Machine-learning estimates, not calculations

Compound; Theory; Remark; Ideal work of separation [J/m2]
Cu₃Au(100) [Pm3̄m] on top of PtAs₂(100) [Pa3̄]; ML-r2SCAN+rVV10; this method failed a lab check: work of separation; 2.5